Estimates, from a fitted model

# ML-estimated melting point [kelvins]; ML-estimated total thermal conductivity [W/m·K]; ML-estimated Debye temperature Θ_D [K]; ML-estimated energy of formation [eV per atom]; ML-estimated bulk modulus B [GPa]
CNF, 194, 4.3, 190, -0.33, 5.9
Na₈Fe₂PtO₈, 1165, 2.1, 380, -1.63, 63
CsLaO₂, 1919, 1.9, 270, -2.86, 67
HgAg₂In₂, 601, 48, 150, -0.09, 62
MgRu₂, 1718, 19, 340, -0.01, 181
CaY₂S₄, 1908, 2.4, 320, -2.40, 69
CsSn₂I₅, 645, 0.37, 110, -0.82, 12.0
CRu₂, 1956, 19, 480, 0.14, 309
Sb₂Pd₃S₂, 988, 10, 190, -0.47, 76
Ti₀.₉₂V₀.₀₈O₂, 1959, 4.7, 690, -3.21, 203
Ta₂Cr (I4/mmm, No. 139), 2449, 31, 320, -0.03, 218
Bi₂Pd₃O₂, 1050, 14, 160, -0.68, 88
KSn2I5, 617, 0.42, 120, -0.78, 13.7
SeF6, 154, 1.5, 150, -1.62, 6.9
S₃In, 908, 2.0, 220, -0.52, 29.6
NiPt4, 1750, 57, 270, -0.03, 263
antimony(V) bromide, 317, 0.79, 110, -0.47, 7.8
LaO, 2674, 43, 360, -3.13, 129
ZrB₄, 3102, 69, 930, -0.66, 235
F₂, 78.0, 2.3, 160, -0.22, 4.01
K₃LaI₆, 825, 0.58, 120, -1.69, 11.2
Te₀.₉₉Se₀.₀₁, 695, 1.7, 150, -0.02, 19.3
SrGa3, 1051, 16, 290, -0.42, 51
ErOs, 2330, 42, 240, -0.30, 153